ML-r²SCAN+rVV10 gives a film of Pm-3m ScAl3(110) on R3m MoS2(0001) (remark: this method failed a lab check) a work of separation (WoS) of 0.96 J m-2. ML-r²SCAN+rVV10 predicts that a film of F-43m GaSb(110) on P-1 HfZrO4(110) [baddeleyite (110)] (remark: this method failed a lab check) has a work of separation (WoS) of 0.62 J m-2. ML-r²SCAN+rVV10 predicts that a film of Fm-3m Pt(111) on Pnma NiSi(011) (remark: this method failed a lab check) has a work of separation (WoS) of 4.25 J m-2. ML-r²SCAN+rVV10 gives a film of P6_3/m Sr3GaN3(10-11) on Cm B4C(010) (remark: this method failed a lab check) a work of separation (WoS) of 2.82 J m-2. ML-r²SCAN+rVV10 predicts that a film of P-3m1 CaMg2Bi2(10-11) on I4/mmm Sr2TiO4(001) (remark: this method failed a lab check) has a work of separation (WoS) of 0.94 J m-2. ML-r²SCAN+rVV10 gives a film of I4/mcm Mo5Si3(100) on Pm-3m Rb3AuO(110) (remark: this method failed a lab check) a work of separation (WoS) of 1.55 J m-2. ML-r²SCAN+rVV10 gives P3121 GeO2(10-10) on I-42d CuInSe2(110) (remark: this method failed a lab check) a work of separation (WoS) of 1.31 J m-2. ML-r²SCAN+rVV10 gives a film of P2_1/m ZrS3(001) on Fm-3m VN(100) (remark: this method failed a lab check) a work of separation (WoS) of 0.71 J m-2. ML-r²SCAN+rVV10 gives a film of I4/mcm Co2B(110) on Fm-3m YP(100) (remark: this method failed a lab check) a work of separation (WoS) of 2.79 J m-2. ML-r²SCAN+rVV10 predicts that a film of P-4m2 Si3Ge(112) [diamond structure (110)] on Cmcm YSi(010) (remark: this method failed a lab check) has a work of separation (WoS) of 2.15 J m-2. ML-r²SCAN+rVV10 predicts that a film of Cmce Bi2TeO6(110) on P-6c2 BaTiSi3O9(0001) (remark: this method failed a lab check) has a work of separation (WoS) of 2.31 J m-2. ML-r²SCAN+rVV10 predicts that I-4 ZnAl2Te4(100) on Ccce AuSn4(010) (remark: this method failed a lab check) has a work of separation (WoS) of 0.39 J m-2. ML-r²SCAN+rVV10 predicts that a film of Fm-3m Au(110) on R-3m MgAl2Se4(0001) (remark: this method failed a lab check) has a work of separation (WoS) of 0.55 J m-2. ML-r²SCAN+rVV10 predicts that a film of P-4m2 Ga2AsP(100) [zincblende (110)] on I4_1/amd Mo2N(001) (remark: this method failed a lab check) has a work of separation (WoS) of 1.94 J m-2. ML-r²SCAN+rVV10 predicts that R-3m TlBiS2(10-14) on Fm-3m Na2Te(111) (remark: this method failed a lab check) has a work of separation (WoS) of 0.47 J m-2. ML-r²SCAN+rVV10 predicts that a film of I4_1/a BaMoO4(001) on P-31m InSiTe3(0001) (remark: this method failed a lab check) has a work of separation (WoS) of 0.30 J m-2. ML-r²SCAN+rVV10 predicts that Fm-3m YB12(100) on R3m MoS2(0001) (remark: this method failed a lab check) has a work of separation (WoS) of 0.71 J m-2. ML-r²SCAN+rVV10 gives a film of Pnma CaSnO3(100) on Fm-3m CaTe(100) (remark: this method failed a lab check) a work of separation (WoS) of 0.99 J m-2. ML-r²SCAN+rVV10 predicts that I4/mcm RbN3(112) on P-3m1 La2O3(0001) (remark: this method failed a lab check) has a work of separation (WoS) of 0.55 J m-2. ML-r²SCAN+rVV10 gives P42/mnm SnO2(110) on Pnma NiSi(001) (remark: this method failed a lab check) a work of separation (WoS) of 2.14 J m-2. ML-r²SCAN+rVV10 predicts that Fm-3m Na2S(110) on Fdd2 PtF4(110) (remark: this method failed a lab check) has a work of separation (WoS) of 1.80 J m-2. ML-r²SCAN+rVV10 predicts that a film of Cmcm AgCuS(001) on I-42m NiSi3P4(100) (remark: this method failed a lab check) has a work of separation (WoS) of 1.19 J m-2. ML-r²SCAN+rVV10 gives Fm-3m KF(100) on I-42d CdSnP2(100) (remark: this method failed a lab check) a work of separation (WoS) of 0.22 J m-2. ML-r²SCAN+rVV10 predicts that a film of P6_3/mmc WSe2(0001) on I-42d AgAlS2(101) (remark: this method failed a lab check) has a work of separation (WoS) of 0.27 J m-2. ML-r²SCAN+rVV10 gives a film of R-3m Sr3P2O8(0001) on Pna2_1 CdP2(100) (remark: this method failed a lab check) a work of separation (WoS) of 0.53 J m-2. ML-r²SCAN+rVV10 predicts that a film of P2_1/c La2SiO5(100) on R-3c Al2O3(01-12), coincidence cell 2 (remark: this method failed a lab check) has a work of separation (WoS) of 1.38 J m-2. ML-r²SCAN+rVV10 gives a film of Cmc2_1 WP2(021) on R-3m Bi2Te3(0001) (remark: this method failed a lab check) a work of separation (WoS) of 0.41 J m-2. ML-r²SCAN+rVV10 gives a film of R-3 CrBr3(0001) on Pnma YScO3(001) (remark: this method failed a lab check) a work of separation (WoS) of 0.31 J m-2. ML-r²SCAN+rVV10 gives a film of P4_2/nmc HfO2(101) on Pmmn Ag3Sn(001) (remark: this method failed a lab check) a work of separation (WoS) of 0.80 J m-2. ML-r²SCAN+rVV10 gives Pm-3m FeRh(100) on I41/amd ZrSiO4(100) (remark: this method failed a lab check) a work of separation (WoS) of 1.38 J m-2. ML-r²SCAN+rVV10 gives a film of P6_3/mmc La(0001) on P6_3mc InN(11-20) (remark: this method failed a lab check) a work of separation (WoS) of 2.92 J m-2. ML-r²SCAN+rVV10 gives a film of Pm-3n W(100) on Pnnm FeAs2(010) (remark: this method failed a lab check) a work of separation (WoS) of 3.45 J m-2.